Estimates, from a fitted model

Columns: ML-estimated nanoindentation hardness [HV]; ML-estimated Debye temperature [K]; ML-estimated highest zone-centre phonon frequency [cm⁻¹]
Cr2Re2Si2C | 1148 426 663
Bi0.86Sb1.14Pt | 588 239 180
ZrY3 | 75 243 149
La0.4Pr0.6Os2Si9.74 | 1063 464 460
AuCuCoRuPt | 317 266 246
RhNb8 | 429 305 255
Sc2Te4Pd2C | 282 183 577
Sn2P2O | 316 248 587
LaB6Ir12 (R-3m, rhombohedral) | 1455 325 599
CrCoGeRh | 656 338 253
Co0.3Fe0.7B | 1503 701 765
KAg2TeS6 | 145 184 417
Fe2CO4F2 | 474 473 1497
Cu0.0276Ag0.0024As1.94Te2.94 | 148 179 196
NaTmGe | 364 281 221
YbSi | 490 289 333
La2.53Ho0.47NbO7 | 644 413 824
Ca2V3HO9 (P21/m) | 671 476 1585
C0.055B1.045Rh | 1579 509 716
Pr2Ta6Ni7 | 769 261 256
YbCd2Bi2 | 125 142 132
Ta0.91Ni0.09C | 2494 552 731
Ta4VSi5 (Fm-3m, cubic) | 1563 422 496
Co1.6Cr0.4FeGe | 620 400 280
Cr3Si2B4 | 1593 843 769
CaSb2F12 | 163 255 702
CuNbS3Tl | 176 209 399
YCoBPO7 | 945 550 1377
GaCu0.98Li0.02Se2 | 346 264 283
Mn0.91Fe0.09TiO3 | 653 554 686
DyRh3C | 424 338 503
Bi2.774Sb0.146Pb0.02Te1.01Se1.73S0.32 | 94 154 200